Calculated results with some random noise added

- SnO (space group P4/nmm), Be(i) in the +2 charge state, tetragonal: approximate HSE06 diffusion barrier (within the (0 0 1) plane) 1.42 eV
- Ge (space group Fd-3m), interstitially diffusing Ta carrying total charge +2, diamond-cubic, unpaired electrons: 3: approximate r2SCAN migration enthalpy (in all three dimensions) 1.14 eV
- ZrO2, interstitial F atom in the -1 charge state, tetragonal: approximate r2SCAN (remark: With this defect the whole of the smaller supercell can distort from the tetragonal structure, and fall in r2SCAN by 0.4 eV) kinetic barrier to long-range diffusion (in all three dimensions) 1.4 eV
- SiC (space group F-43m), interstitial As diffusion, 3C, charge +1, unpaired electrons: 2: approximate HSE06 (remark: If the spin changes on the way, to 0 unpaired electrons, the barrier in r2SCAN could be as low as 3.18 eV; If the spin changes on the way, to 0 unpaired electrons, the barrier in HSE06 could be as low as 3.10 eV) migration enthalpy (in all three dimensions) 3.83 eV
- rhombohedral LaAlO3, Sn in interstitial configuration with charge 0: approximate r2SCAN (remark: r2SCAN's barrier changed by -0.60 eV from the smaller supercell to the larger, so it may not be converged in the cell's size) diffusion barrier (in all three dimensions) 1.82 eV
- TiO2, vacancy-assisted S on O sites (with V_O), q = +2, rutile: approximate HSE06 kinetic barrier to long-range diffusion (within the (0 0 1) plane) 1.66 eV
- zinc-blende AlAs, Zr_Al bound to a nearest-neighbour Al vacancy in charge state -2: approximate HSE06 migration barrier (in all three dimensions) 1.95 eV
- BN, P in interstitial configuration [+1], hexagonal, unpaired electrons: 2: approximate r2SCAN kinetic barrier to long-range diffusion (within the (0 0 1) plane) 0.07 eV
- Si3N4 (space group P63/m), argon migration by the interstitial mechanism, β-phase, charge 0: approximate r2SCAN migration barrier (along [0 0 1]) 0.05 eV
- HfZrO4, P in interstitial configuration in charge state +5, ordered ferroelectric: approximate HSE06 (remark: r2SCAN's barrier changed by -0.33 eV from the smaller supercell to the larger, so it may not be converged in the cell's size) migration barrier (along [1 0 0]) 1.61 eV
- CdTe (space group F-43m), -3 state of Cd-site Li with an adjacent Cd vacancy, zinc-blende: approximate HSE06 (remark: The guest and the vacancy have formal charges of one sign, so they may repel, and be kept together only by the definition) long-range migration barrier (in all three dimensions) 0.94 eV
- MoS2, diffusing Ge interstitials in charge state +2, bulk 2H: approximate HSE06 (remark: r2SCAN's barrier changed by -0.16 eV from the smaller supercell to the larger, so it may not be converged in the cell's size) migration enthalpy (within the (0 0 1) plane) 1.28 eV
- ZnTe (space group F-43m), mobile interstitial Li in the +1 charge state, zinc-blende: approximate HSE06 migration barrier (in all three dimensions) 1.02 eV
- GeO2 (space group P3121), Mo migration by the interstitial mechanism, α-quartz, charge +2, unpaired electrons: 2: approximate HSE06 energy barrier for diffusion (excluding formation) (along [0 0 1]) 0.79 eV
- θ-Al2O3, mobile interstitial Sn in the +4 charge state: approximate HSE06 (remark: r2SCAN's barrier changed by +0.51 eV from the smaller supercell to the larger, so it may not be converged in the cell's size; In r2SCAN a form with the displaced host atom further from the guest, or the host further rearranged, lies up to 0.4 eV below the lowest compact form; The r2SCAN search in 100 sites also met a path whose top is at only about 1.6 eV) migration barrier (along [0 0 1]) 2.52 eV
- TaN, In_Ta with a neighbouring V_Ta, WC-type: approximate r2SCAN migration enthalpy (within the (0 0 1) plane) 3.56 eV